Values estimated by a neural network for real and hypothetical materials

[ML-r2SCAN+rVV10 and r2SCAN] Ba3InN [P63/mmc]: hole–LO-phonon Fröhlich coupling αh = 1.30
[ML-r2SCAN meta-GGA] orthorhombic CuO₃Y [Ama2, no. 40]: hole–LO-phonon Fröhlich coupling αh = 2.95
[ML-r2SCAN meta-GGA] monoclinic LaS₆Y₃ [P2₁/m, no. 11]: hole–LO-phonon Fröhlich coupling αh = 1.74
[ML-r2SCAN meta-GGA] Mg2HoTaO6 [R32]: hole–LO-phonon Fröhlich coupling αh = 4.5